Approximate values: calculated results with some random noise added.

If you need the interface segregation energy with respect to a bulk-like site in GaAs for germanium substituted for aluminum or gallium at the interface between Al$_{0.25}$Ga$_{0.75}$As and the GaAs(001) substrate (sheet concentration of 0.78×10¹⁴ atoms/cm²), approximate r²SCAN gives about 0.0 eV.
For reference, the approximate r²SCAN interface segregation energy with respect to a bulk-like site in GaN for substitutional Sb on the N site at the AlN/GaN(0001) interface (sheet concentration of 2.85×10¹⁴ atoms/cm²) is about 0.06 eV.
Q: What is the approximate r²SCAN E$_{seg}$ (from bulk Ge) for C in place of Ge at the interface of GaAs on Ge(001) (0.78×10¹⁴ per cm²)? A: -0.37 eV.
In the approximate r²SCAN description of tin substituted for aluminum or gallium at the interface between Al$_{0.25}$Ga$_{0.75}$N and the GaN(0001) substrate (sheet concentration of 0.95×10¹⁴ atoms/cm²), the interface segregation energy with respect to a bulk-like site in Al$_{0.25}$Ga$_{0.75}$N is about -0.1 eV.
